## SrLiMg5Sn7 in P4/mbm
ML-DFT (r2SCAN) results
bulk over shear modulus: 3.67

## Tl3GeTe3 in R-3
ML-r2SCAN+rVV10 results
bulk over shear modulus: 2.36

## Hf<sub>5</sub>MnCo<sub>4</sub> in #123
ML-DFT (r2SCAN) results
bulk over shear modulus: 1.84

## La<sub>2</sub>In<sub>3</sub>Mg in #74
ML-DFT (r2SCAN) results
bulk over shear modulus: 1.61

## YCuZn<sub>4</sub> in #63
ML-DFT (r2SCAN) results
bulk over shear modulus: 3.00

## CaPd<sub>4</sub>Al<sub>3</sub> in #166
ML-DFT (r2SCAN) results
bulk over shear modulus: 2.17

## Sc<sub>6</sub>C<sub>2</sub>PSe<sub>3</sub> in #12
ML-DFT (r2SCAN) results
bulk over shear modulus: 1.40

## Cr2Si in Immm
ML-DFT (r2SCAN) results
bulk over shear modulus: 1.030

## LiZn<sub>3</sub> in #221
ML-DFT (r2SCAN) results
bulk over shear modulus: 2.29

## SrPd<sub>2</sub>As<sub>2</sub> in #139
ML-DFT (r2SCAN) results
bulk over shear modulus: 2.52

## BaRa5O6 in C2/m
ML-DFT (r2SCAN) results
bulk over shear modulus: 2.17

## Sc<sub>2</sub>AlC in #63
ML-DFT (r2SCAN) results
bulk over shear modulus: 1.48